Estimates, from a fitted model

# ML-estimated incompressibility [GPa]
C2CrNi | 215
Fe2C2 | 225
Fe2O9SrV2 | 77
Cs3F5Mg | 27.1
Al2BaGd2O7 | 155
Cs0.9Ag0.1O1.87 | 21.0
BeP2Sn | 80
CuKO9Sb3 | 102
Fe6O12PdSi2 | 150
Nb3Sb7 [Im-3m, No. 229] | 106
S3Sn | 28.4
BrFe5Se5 [Pmn2_1, No. 31] | 26.7
Ca2HfO4 [Pnma, No. 62] | 127
V0.88Mo0.12O2 | 140
Nb0.46Hf0.54As | 146
Ca2PbSe3 | 48.6